# ML estimates for known or invented materials (not simulated directly)

a monoclinic S$_{16}$Co$_{7}$Cu(1 0 0) slab (space group Cm) was studied in ML-r²SCAN, where its γ$_{surf}$ equals 0.61 J/m2.
orthorhombic SnF$_{4}$ (space group Cmce) was studied in ML-r²SCAN+rVV10, where its formation enthalpy equals -2.65 eV atom⁻¹.
Within ML-r²SCAN with HSE06 band edges, NiSb2 on O-terminated diamond(111) (remark: this method failed a lab check) is found to have a barrier height Φ$_{Bn}$ of 3.99 eV.
Within ML-r²SCAN, a neutral V$_{O}$ center in tetragonal Cd$_{2}$TiO$_{4}$ (space group I4/mmm) (oxygen chemical potential at its upper limit) is found to have an E$_{form}$ of 3.56 eV.
Sn in dilute solid solution in cubic Mn (space group P4$_{1}$32) was studied in ML-r²SCAN, where its heat of solution with respect to the pure elemental solute equals -0.06 eV.
orthorhombic CuIrSiS$_{4}$ (space group Imma) was studied in ML-r²SCAN, where its average electron effective mass equals 0.51 m0.
TiN(001) on an O-terminated PtCoO$_{2}$(0001) substrate was studied in ML-r²SCAN+rVV10 (remark: this method failed a lab check), where its interfacial cleavage energy equals 2.96 J/m2.
amorphous Hf37B25Zr22Y16 oxide was studied in ML-r²SCAN+rVV10 (remark: a learned potential made the glass), where its E$_{form}$ equals -3.49 eV atom⁻¹.
BiScO3/Ca0.5Pb0.5HfO3 on BaHf0.5Sn0.5O3(001) was studied in an ML model of a dielectric-dependent hybrid with spin–orbit coupling (remark: this method failed a lab check), where its valence band discontinuity ΔE$_{v}$ (positive if higher in BiScO$_{3}$) equals -0.24 eV.
The (110) surface of PdGeTeS2 (space group C2/m) was studied in ML-r²SCAN+rVV10, where its γ$_{surf}$ equals 0.28 J/m2.
tetragonal SrCaMg$_{2}$Tl$_{2}$Pd$_{5}$ (space group P4$_{2}$/mnm) was studied in ML-r²SCAN, where its formation enthalpy equals -0.56 eV atom⁻¹.
Within ML-r²SCAN with HSE06 band edges, ScAl$_{3}$/ZnO(10$\bar{1}$0) (remark: this method failed a lab check) is found to have a barrier height Φ$_{Bn}$ of -0.37 eV.
Within ML-r²SCAN, amorphous Zr42Y25Sr24Al9 oxide (remark: a learned potential made the glass) is found to have a static relative permittivity of 17.8.
Within ML-r²SCAN, Ta4W3Rh (space group Pmmm) is found to have a G of 98 GPa.
monoclinic Sc$_{3}$Ta$_{2}$NbN$_{4}$ (space group P2/m) was studied in ML-r²SCAN, where its G equals 137 GPa.
a TaNi$_{2}$(110)/BiTi$_{8}$O$_{7}$(010) junction was studied in ML-r²SCAN+rVV10 (remark: this method failed a lab check), where its work of separation (WoS) equals 2.90 J/m2.
Within ML-r²SCAN+rVV10, amorphous Si50As6Se29S15 (remark: a learned potential made the glass) is found to have a Young modulus of 35.7 GPa.
Within ML-r²SCAN, largely disordered Ca3Sc on amorphous ZrO2 (remark: a learned potential made the glass) is found to have a work per unit area to separate the interface without relaxation of 4.22 J/m2.
Within ML-r²SCAN, La5Sc18Si9C4 (space group P-6) is found to have a G of 54 GPa.
Within ML-r²SCAN+rVV10, monoclinic RuInSb$_{2}$ (space group P2$_{1}$/c) is found to have a predicted band gap E$_{g}$ of 0.00 eV.
Within ML-HSE06 with spin–orbit coupling, MgSe/Zn0.9375Cd0.0625Te on CdTe(001) (remark: this method failed a lab check) is found to have a valence band discontinuity ΔE$_{v}$ (positive if higher in MgSe) of -1.44 eV.
the Sn(100)/single-layer BiOI contact was studied in ML-r²SCAN+rVV10 with HSE06 band edges (remark: this method failed a lab check), where its barrier height Φ$_{Bn}$ equals -0.34 eV.
Within ML-r²SCAN, hexagonal Li$_{6}$CdBrCl$_{7}$ (space group P$\bar{6}$m2) is found to have a G of 14.7 GPa.
a CdBr$_{2}$(0001) [4H polytype]/YCuS$_{2}$(100) junction was studied in ML-r²SCAN+rVV10 (remark: this method failed a lab check), where its work of separation (WoS) equals 0.21 J/m2.
cubic Sr$_{3}$LaCo$_{6}$Ni$_{2}$ (space group Fd$\bar{3}$m) was studied in ML-HSE06, where its predicted band gap E$_{g}$ equals 0.00 eV.
Within ML-r²SCAN, monoclinic Ag$_{2}$CdGeSe$_{2}$S$_{2}$ (space group P2$_{1}$) is found to have a static ε$_{r}$ of 10.3.
Within an ML model of the study of a defect (r²SCAN, against HSE06's band edges), a H$_{i}$ center in tetragonal ZrO$_{2}$ (space group I4$_{1}$/amd) (remark: further charges may be stable) is found to have a mid-gap defect formation energy in the most favourable chemical-potential limit of 0.50 eV.
Within ML-r²SCAN+rVV10, the VSe$_{2}$/single-layer BiOBr contact is found to have an energy per unit area to separate the interface into unrelaxed slabs of 0.24 J/m2.
a tetragonal MgGeAs$_{2}$(1 1 0) slab (space group I$\bar{4}$2d) was studied in an ML model of the study of adsorption in HSE06+D4 (starting from r²SCAN+rVV10's structures), where its H$_{2}$O adsorption energy (HSE06+D4) equals -1.20 eV.
Al in dilute solid solution in rhombohedral Bi (space group R$\bar{3}$m) was studied in ML-r²SCAN+rVV10, where its heat of solution with respect to the pure elemental solute equals 0.83 eV.
Within ML-r²SCAN, Nb$_{3}$Pd in contact with a-HfO$_{2}$, with 4.5 interfacial O atoms per nm² (remark: a learned potential made the glass) is found to have a work per unit area to separate the interface without relaxation of 3.23 J/m2.
tetragonal Pu$_{3}$O$_{4}$Te (space group P4/mmm) was studied in ML-HSE06, where its predicted band gap E$_{g}$ equals 0.00 eV.